crystal & space group & system & theory & remark & result \\
\hline
FeTe2 & #58 & substitutional tantalum on the tellurium site (TaTe), in the growth that favours it most & ML-r2SCAN with HSE06 band edges & further charges may be stable & defect formation energy at mid-gap 3.40 eV \\
TiO2 & #61 & substitutional chromium on the titanium site (CrTi) & an ML model of the study of a defect (r2SCAN, against HSE06's band edges) & further charges may be stable & defect formation energy at mid-gap under the most favorable growth conditions 0.29 eV \\